These calculated values have been blurred a little, so none is exact

Q: What does approximate HSE06 give for the F_O substitutional defect as a nearest neighbour of a single C atom replacing O in β-Ga2O3 (space group C2/m) (remark: C_O–F_O(+6) may not be converged; C_O–F_O(+5) may not be converged)?
A: The ε(+6/+5) − E_V is 0.49 eV.

Q: What does approximate HSE06 give for substitutional Al on the Hf sublattice paired with Sc at a Hf site in monoclinic HfO2 (remark: the host may rearrange around Al_Hf–Sc_Hf(0))?
A: The 0/-2 level relative to the VBM is 1.45 eV.

Task: estimate the approximate HSE06 result for a complex of a Fe_Ga substitution and interstitial beryllium in wurtzite GaN.
Answer: location of ε(+2/+1) above the valence band edge 1.72 eV

Q: What does approximate HSE06 give for an extra H atom between lattice sites with the P_Si substitutional defect as its nearest neighbour in orthorhombic Si2N2O (remark: some electrons of P_Si–H_i(-4) may be the host's own; P_Si–H_i(-4) may not be converged; the host may rearrange around P_Si–H_i(-4))?
A: The E(-2/-4) − E_VBM is 6.37 eV.

Task: estimate the approximate HSE06 result for Hf on Al's site next to Si on Al's site in α-Al2O3.
Answer: ε(+2/0) above the valence band maximum 5.5 eV

Task: estimate the approximate HSE06 result for a complex of a boron atom occupying a silicon site and nitrogen on the oxygen site in α-quartz SiO2.
Answer: +1/0 charge-state transition energy above the VBM 1.73 eV

Q: What does approximate HSE06 give for carbon in place of one silicon atom paired with a vacancy on the silicon site in β-Si3N4 (remark: C_Si–v_Si(-4) may not be converged; some electrons of C_Si–v_Si(-6) may be the host's own; C_Si–v_Si(-6) may not be converged; C_Si–v_Si can rearrange into a lower defect)?
A: The E(-4/-6) − E_VBM is 5.1 eV.

Q: What does approximate HSE06 give for a single N atom replacing O paired with a single W atom replacing Hf at nearest-neighbour distance in HfZrO4 (space group Pc) (an ordered alloy) (remark: a level of N_O–W_Hf may be missing)?
A: The 0/-1 level, VBM-referenced is 4.02 eV.